1. tetragonal ScZnLiAs2 [P-4m2, No. 115]: ML-HSEsol formation energy -0.9 eV/atom
2. orthorhombic Ga2Fe3Zr [P222_1, No. 17]: ML-r²SCAN formation energy -0.2 eV/atom
3. trigonal SnGa2F6 [P-3m1, No. 164]: ML-HSE06+D3 formation energy -2.3 eV/atom
4. triclinic Mn5HfP6O24 [P1, No. 1]: ML-r2SCAN+U formation energy -2.5 eV/atom
5. orthorhombic ordered BeGeAs0.25P1.75 [Pmma, No. 51]: ML-r²SCAN formation energy -0.3 eV/atom
6. orthorhombic V16Mg8Hf3Lu2Dy2 [Pmc2_1, No. 26]: ML-r²SCAN formation energy 0.1 eV/atom
7. CaB4Se7 [Pmn21]: ML-r²SCAN formation energy -0.5 eV/atom
8. trigonal Ta3Y11O18 [P321, No. 150]: ML-r²SCAN formation energy -3.4 eV/atom
9. rhombohedral Pd9CaSr2 [R-3m, No. 166]: ML-r²SCAN formation energy -0.5 eV/atom
10. orthorhombic RuInCdSrF10 [Cmc2_1, No. 36]: ML-r²SCAN formation energy -2.7 eV/atom
11. Heusler InPd2Mg: ML-PBEsol formation energy -0.7 eV/atom
12. tetragonal IrLa5As4 [I4/m, No. 87]: ML-r²SCAN formation energy -1.5 eV/atom